Estimates, from a fitted model

Columns: ML-estimated volume per atom [Å³]; ML-estimated formation enthalpy [eV/at.]; ML-estimated Debye characteristic temperature [K]; ML-estimated bulk modulus [GPa]; ML-estimated linear thermal expansion coefficient [10⁻⁶ K⁻¹]
Al0.922Ge0.104Ni0.7792Cu0.1948 is 12.48 -0.53 464 148 13.8
H7Si6SBr2FO3 is 17.11 -0.89 226 10.9 24.9
La2Mn3P7Pd9 is 15.96 -0.78 277 129 14.2
K2H2IrO5 is 13.89 -1.25 245 29.3 23.4
KH5Si6O6Cl2 is 16.14 -1.57 306 16.2 23.1
Gd2ZrTeO4 is 16.45 -3.37 328 109 10.5
Cu0.04Eu1.96SiS4 is 24.0 -1.83 262 48.0 12.6
H17C6Cl2O is 9.52 -0.25 253 8.0 33.6
Li2Au3C is 15.13 -0.08 186 82 20.2
Er2Si0.15Ti1.85O7 is 11.51 -3.64 517 204 9.1
Pr4O3P2 (#15) is 20.2 -2.87 314 96 10.5
Cs2CaI4 is 49.5 -1.84 107 11.3 37.1
KAlV2BHO9 is 12.12 -2.51 484 54 14.0
SiH6NOBr5 is 18.64 -0.90 174 11.2 33.1
AlZnInO4 is 11.20 -2.46 532 180 6.6
Br2C6N2S5 is 18.64 0.27 189 11.2 26.8